Rough figures, taken from calculations and perturbed at random.

The lowest site segregation energy ΔE_seg that approximate r2SCAN assigns to H solute in Ag at 400 K is -0.4 eV.
The approximate r2SCAN value of the lowest site segregation energy ΔE_seg for Ru solute in Rh at 550 K is about -0.4 eV.
The approximate r2SCAN number for the lowest site segregation energy ΔE_seg of Ca in an hcp Co matrix (T = 450 K) is about -1.39 eV.
Next is Ta solute in Cu at 500 K, where approximate r2SCAN puts the lowest site segregation energy ΔE_seg at about -0.86 eV.
Within approximate r2SCAN, the lowest site segregation energy ΔE_seg for Cd solute in Al at 500 K comes to about -0.73 eV.
Approximate r2SCAN | As solute in Mo at 700 K | lowest site segregation energy ΔE_seg | -1.7 eV
Checked the approximate r2SCAN lowest site segregation energy ΔE_seg for As solute in W at 550 K and got -2.61 eV.
The lowest site segregation energy ΔE_seg for Zn solute in Ta at 800 K, according to approximate r2SCAN, is -0.72 eV.
[approximate r2SCAN] The lowest site segregation energy ΔE_seg for Br in Cu at 750 K is about -1.34 eV.
Turning to Al solute in Au at 700 K, the approximate r2SCAN lowest site segregation energy ΔE_seg amounts to about -0.2 eV.
Within the approximate r2SCAN approximation, the lowest site segregation energy ΔE_seg for Br solute in Mo at 850 K takes the value -2.67 eV.
In this work, the lowest site segregation energy ΔE_seg for Hf solute in Au at 850 K at the approximate r2SCAN level is about -0.32 eV.
